Q: What does ML-DFT-r2SCAN give for orthorhombic NiP4Sc3 [Immm, No. 71]?
A: The intraband plasma frequency is 2.74 eV.

Q: What does ML-DFT-r2SCAN give for Pt12Zn3Sn [P4/mmm]?
A: The intraband plasma frequency is 4.54 eV.

Task: estimate the ML-DFT-r2SCAN result for hexagonal Ca6Ir12LaNi3Ru3Sn9 [P-6, No. 174].
Answer: intraband plasma frequency 2.02 eV

Task: estimate the ML-DFT-r2SCAN result for In2Sn6SO [Pnma].
Answer: unscreened plasma frequency ω_p from the r²SCAN functional 1.55 eV

Task: estimate the ML-DFT-r2SCAN result for orthorhombic Cu6Ir5Rh [Immm, No. 71].
Answer: intraband plasma frequency 4.96 eV

Task: estimate the ML-DFT-r2SCAN result for rhombohedral FeNdSi6Sr2Zn5 [R3m, No. 160].
Answer: intraband plasma frequency 2.55 eV

Task: estimate the ML-DFT-r2SCAN result for hexagonal Ir6LaSi6 [P6/mmm, No. 191].
Answer: intraband plasma frequency 4.09 eV

Q: What does ML-DFT-r2SCAN give for orthorhombic Au10Ga3Mg3Zr2 [Pmmm, No. 47]?
A: The intraband plasma frequency is 4.77 eV.